Compound & Theory & Remark & Effective metal work function [eV] \\
\hline
largely disordered AuTi/amorphous Al2O3 gate stack & ML-r2SCAN meta-GGA & a learned potential made the glass; this method failed a lab check & 4.02 \\
largely disordered BeZn/amorphous HfO2 gate stack & ML-r2SCAN meta-GGA & a learned potential made the glass; this method failed a lab check & 3.63 \\
Ni3Ir/amorphous HfO2 gate stack & ML-r2SCAN meta-GGA & a learned potential made the glass; this method failed a lab check & 4.38 \\
OsZr on amorphous ZrO2 & ML-r2SCAN meta-GGA & a learned potential made the glass; this method failed a lab check & 3.75 \\